1. amorphous Si22Ge19S23Se36: ML-r2SCAN+rVV10 (remark: a learned potential made the glass) formation energy -0.34 eV/atom
2. Sn0.56In0.25Bi0.19O1.78 glass: ML-r2SCAN+rVV10 (remark: a learned potential made the glass) formation energy -1.73 eV/atom
3. Pb0.65Ba0.22W0.13O1.26 glass: ML-r2SCAN+rVV10 (remark: a learned potential made the glass) formation energy -1.83 eV/atom
4. amorphous Fe85W15: ML-DFT (r2SCAN) (remark: a learned potential made the glass) formation energy 0.24 eV/atom
5. Ba9Co10Ti11Zr70 glass: ML-DFT (r2SCAN) (remark: a learned potential made the glass) formation energy 0.12 eV/atom
6. Si0.6P0.2Na0.16Zr0.04O1.86 glass: ML-r2SCAN+rVV10 (remark: a learned potential made the glass) formation energy -2.80 eV/atom
7. amorphous Si41N51H8 at 2.816 g/cm³: ML-r2SCAN+rVV10 (remark: a learned potential made the glass) formation energy -0.97 eV/atom
8. Si0.52B0.48OxNy glass (N/(N+O) = 0.34): ML-r2SCAN+rVV10 (remark: a learned potential made the glass) formation energy -2.08 eV/atom
9. Al0.56La0.44O1.5 glass: ML-r2SCAN+rVV10 (remark: a learned potential made the glass) formation energy -3.48 eV/atom
10. amorphous Hf39W26Ga18In17 oxide: ML-r2SCAN+rVV10 (remark: a learned potential made the glass) formation energy -2.70 eV/atom
11. Al16In49Te35 glass: ML-r2SCAN+rVV10 (remark: a learned potential made the glass) formation energy -0.22 eV/atom
12. Hf0.68Mg0.23Al0.09OxNy glass (N/(N+O) = 0.5): ML-r2SCAN+rVV10 (remark: a learned potential made the glass) formation energy -2.52 eV/atom
13. Al0.51In0.49O1.5 glass: ML-r2SCAN+rVV10 (remark: a learned potential made the glass) formation energy -2.50 eV/atom
14. amorphous Ta54Al33Ge13 oxide: ML-r2SCAN+rVV10 (remark: a learned potential made the glass) formation energy -2.91 eV/atom
15. amorphous Ge22Sb34Se44: ML-r2SCAN+rVV10 (remark: a learned potential made the glass) formation energy -0.08 eV/atom
16. amorphous Sb6Se94: ML-r2SCAN+rVV10 (remark: a learned potential made the glass) formation energy 0.07 eV/atom
17. As17Sb61Sn22 glass: ML-r2SCAN+rVV10 (remark: a learned potential made the glass) formation energy 0.09 eV/atom
18. Al0.78Si0.22OxNy glass (N/(N+O) = 0.55): ML-r2SCAN+rVV10 (remark: a learned potential made the glass) formation energy -2.08 eV/atom
19. amorphous Al77Y15Ti8 oxide: ML-r2SCAN+rVV10 (remark: a learned potential made the glass) formation energy -3.34 eV/atom
20. Al0.47Ti0.23Zr0.17W0.13O1.895 glass: ML-r2SCAN+rVV10 (remark: a learned potential made the glass) formation energy -3.14 eV/atom
21. amorphous Ta61Si25Y14 oxynitride with 43% N: ML-r2SCAN+rVV10 (remark: a learned potential made the glass) formation energy -2.30 eV/atom
22. Hf0.72Nb0.12Y0.12Zr0.04O2 glass: ML-r2SCAN+rVV10 (remark: a learned potential made the glass) formation energy -3.65 eV/atom
23. amorphous Sn31Sb7Te42Se20: ML-r2SCAN+rVV10 (remark: a learned potential made the glass) formation energy -0.13 eV/atom
24. Hf0.28La0.28Nb0.23Zr0.21O1.975 glass: ML-r2SCAN+rVV10 (remark: a learned potential made the glass) formation energy -3.55 eV/atom